In place of calculations or measurements, all entries below give a machine-learned model's estimate of what the named method would yield. Some random noise has been added.

The surrogate HSE functional places the binding energy (positive if they attract) (between neutral defects) for the B-Ru pair (Bᵢ–Ruᵢ) in zinc blende Si₀.₅Ge₀.₅ (chemically ordered alloy) at 1.6 eV.
With exchange and correlation described by surrogate HSE, the complex binding energy (isolated defects minus complex) for neutral defects for a nearest-neighbor $\mathrm{Cr_{i}}$–$\mathrm{Li_{i}}$ pair in zincblende SiGe (chemically ordered alloy) is 0.8 eV.
The association energy for neutral pair from neutral constituents (energy cost of separating the pair) that surrogate HSE assigns to the indium-tantalum pair (In_Ge–Ta_Ge) in Ge is 0.7 eV.
For a system consisting of the Bi3V cluster in diamond-cubic Ge (Fd-3m) (remark: all defects neutral), the surrogate HSE total vacancy-dopant binding energy is 4.6 eV.
System: the In2SbV cluster in diamond cubic Si (Fd-3m); functional: surrogate HSE; total binding energy (fully separated minus clustered, neutral charge states throughout): 5.1 eV.
We report the surrogate HSE Eb (neutral pair from neutral constituents, > 0 is attractive) for a N–Sn defect pair (N_i–Sn_Ge) in zinc-blende Si0.5Ge0.5 (F-43m, ordered alloy) as 0.4 eV.
Next is the defect in diamond cubic Si (#227) made by adding interstitial Ti to a single ZnV defect, where surrogate HSE puts the neutral-interstitial binding energy at about 2.7 eV.
What does surrogate HSE give for the incremental interstitial binding energy of the defect in diamond cubic Si (Fd-3m) made by adding Al at an interstitial site to the dopant-decorated vacancy S3V (remark: all defects neutral)? about 2.8 eV.
For a tungsten–palladium defect pair (W_{i}–Pd_{Ge}) in diamond-cubic germanium (Fd-3m), we find the surrogate HSE binding energy of the complex for neutral pair from neutral constituents (energy released on pairing) to be 1.9 eV.
Based on surrogate HSE, the interstitial trapping energy (energy before capture minus energy after, neutral charge states throughout) for a single As2V defect in Si with one Cr atom in an interstitial position attached is estimated at 2.63 eV.
For the binding energy of the complex (isolated defects minus complex) for neutral pair from neutral constituents of a vacancy of Ge next to Cu on Si's site in zinc-blende SiGe (F-43m, an ordered alloy), surrogate HSE yields 1.4 eV.
